Estimated by a model fitted to DFT

We ran estimated r²SCAN+rVV10 on Ca(111) on Li2CO3(001) (zabuyelite structure) (remark: this method failed a lab check: a work of adhesion's change between two substrates) and found that its separation work is 0.49 J/m^2.
When a film of Pnnm NiSb2 (010) on P213 RuSi (110) is calculated with estimated r²SCAN+rVV10 (remark: this method failed a lab check: work of separation), the ideal work of separation (W_sep) is 2.14 J/m^2.
We ran estimated r²SCAN+rVV10 on Fm-3m HfC(100) on R-3c TeO3(11-20) (remark: this method failed a lab check: work of separation) and found that its ideal work of separation (W_sep) is 3.46 J/m^2.
We ran estimated r²SCAN+rVV10 on Im-3m V(111) on P42/mnm TiO2(101) (remark: this method failed a lab check: work of separation) and found that its ideal work of separation (W_sep) is 3.63 J/m^2.
We ran estimated r²SCAN+rVV10 on Fm-3m Ni(110) on Im-3m Li(100) and found that its ideal work of separation (W_sep) is 2.71 J/m^2.
We ran estimated r²SCAN+rVV10 on a film of Pnma ZrGe (001) on R-3m RbHoO2 (10-14) (remark: this method failed a lab check: work of separation) and found that its ideal work of separation (W_sep) is 1.34 J/m^2.
When I4/mcm Mo2B(101) on I41/amd HfSiO4(101) is calculated with estimated r²SCAN+rVV10 (remark: this method failed a lab check: work of separation), the ideal work of separation (W_sep) is 2 J/m^2.
When P6/mmm FeSn(20-21) on Fm-3m LiBr(110) is calculated with estimated r²SCAN+rVV10 (remark: this method failed a lab check: work of separation), the ideal work of separation (W_sep) is 0.37 J/m^2.